Machine-learning estimates, not calculations

{"compound": "orthorhombic Pd2B (010)/α-Co2Si (100) interface", "method": "ML-estimated r2SCAN+rVV10", "work of separation W_sep [J/m²]": 4.18}
{"compound": "cubic YH2 (111)/hexagonal BN (0001) interface", "method": "ML-estimated r2SCAN+rVV10", "remark": "this method failed a lab check: work of separation", "work of separation W_sep [J/m²]": 0.31}